Values estimated by a neural network for materials that may not exist (not calculations):

C16H12N4O22Rb2U (space group P-1), (111) surface by ML-r2SCAN+U → valence band maximum below the vacuum level 6.4 eV
orthorhombic AlHgLaNO$_5$Ta (100) surface (space group Imm2, #44) by ML-DFT-r2SCAN → valence band maximum below the vacuum level 5.9 eV
tetragonal Cu$_2$La$_2$O$_7$Sr (001) surface (space group I4/mmm, #139) by ML-r2SCAN+U → valence band maximum below the vacuum level 4.6 eV
triclinic magnesium monoxide (121) surface (space group P$\bar{1}$, #2) by ML-r2SCAN+U+rVV10 → valence band maximum below the vacuum level 5.4 eV
CuAlO2 (space group R-3m), (10-14) surface by ML-DFT-r2SCAN → valence band maximum below the vacuum level 4.7 eV
ZrTaN3 (space group Pnma), (100) surface by ML-DFT-r2SCAN → valence band maximum below the vacuum level 5.8 eV
orthorhombic FrO$_3$Ta (101) surface (space group Pnma, #62) by ML-r2SCAN+rVV10 → valence band maximum below the vacuum level 4.8 eV
trigonal As$_4$F$_2$O$_{12}$Sr$_3$ (0001) surface (space group P$\bar{3}$, #147) by ML-r2SCAN+rVV10 → valence band maximum below the vacuum level 7.2 eV
tetragonal AgHfSe$_4$Y (110) surface (space group P4$_1$22, #91) by ML-DFT-r2SCAN → valence band maximum below the vacuum level 5.6 eV
Li5GaS4 (space group P-42m), (100) surface by ML-DFT-r2SCAN → valence band maximum below the vacuum level 5.5 eV
tetragonal ordered Mg$_{0.5}$Cd$_{0.5}$Se$_2$ (112) surface (space group I4mm, #107) by ML-DFT-r2SCAN → valence band maximum below the vacuum level 5.2 eV
orthorhombic BaBi$_2$Te$_4$ (001) surface (space group Pnma, #62) by ML-r2SCAN+rVV10 → valence band maximum below the vacuum level 5.2 eV
rhombohedral Ge$_5$P$_6$ (01$\bar{1}$2) surface (space group R$\bar{3}$c, #167) by ML-DFT-r2SCAN → valence band maximum below the vacuum level 5.1 eV
cubic CrFr$_3$H$_6$ (111) surface (space group Fm$\bar{3}$m, #225) by ML-DFT-r2SCAN → valence band maximum below the vacuum level 2.9 eV
tetragonal AgF$_2$Fr (101) surface (space group P4/mmm, #123) by ML-DFT-r2SCAN → valence band maximum below the vacuum level 4.5 eV
rhombohedral Ag$_3$Bi$_2$K$_3$ (0001) surface (space group R$\bar{3}$m, #166) by ML-DFT-r2SCAN → valence band maximum below the vacuum level 3.1 eV
ZnIn2SiP4 (space group I-42m), (102) surface by ML-r2SCAN+rVV10 → valence band maximum below the vacuum level 5.5 eV
orthorhombic B$_{24}$C$_4$CaZn (100) surface (space group Imm2, #44) by ML-DFT-r2SCAN → valence band maximum below the vacuum level 4.4 eV
rhombohedral RbS$_2$Tb (0001) surface (space group R$\bar{3}$m, #166) by ML-r2SCAN+rVV10 (remark: 4f levels left out) → valence band maximum below the vacuum level 1.9 eV
orthorhombic BHf$_3$N$_5$ (110) surface (space group Pbam, #55) by ML-DFT-r2SCAN → valence band maximum below the vacuum level 5.0 eV
CsBiAt3F (space group F-43m), (210) surface by ML-DFT-r2SCAN → valence band maximum below the vacuum level 5.6 eV
ScWReO8 (space group P3m1), (10-14) surface by ML-DFT-r2SCAN → valence band maximum below the vacuum level 8.4 eV
triclinic Li$_2$O$_7$Te$_2$ (010) surface (space group P$\bar{1}$, #2) by ML-DFT-r2SCAN → valence band maximum below the vacuum level 7.8 eV
monoclinic Ba$_3$FeNb$_2$O$_9$ (100) surface (space group C2/m, #12) by ML-r2SCAN+U → valence band maximum below the vacuum level 2.8 eV